{"compound": "orthorhombic ZnSb (100)/cubic InP (110)", "method": "ML-r2SCAN+rVV10", "interface dipole (ID) [eV]": 0.0}
{"compound": "Lu2MnFeO6", "space_group": "P21/c", "method": "ML-DFT-r2SCAN", "specific heat c_v at 298 K [kJ/(kg K)]": 0.35}